Estimates for ideal, clean interfaces

surrogate r²SCAN+rVV10 predicts that aluminum (111) on Ti-terminated titanium silicon carbide (0001) (remark: this method has passed no lab check, and failed one on pairs that react) has a work of separation of 3.69 J/m².